Calculated results with some random noise added

| crystal | system | method | binding energy (positive if they attract) (N_C(+1) + H_i(-1) → N_C–H_i(0)) [eV] |
|---|---|---|---|
| 3C-carborundum | H–N complex (H_i–N_C) | approximate HSE06 hybrid DFT | 0.48 |